Surrogate-model predictions

Fm-3m PbS(111) on Fm-3m RbH(100)
functional: ML-predicted r²SCAN+rVV10
work of separation: 0.58 J/m²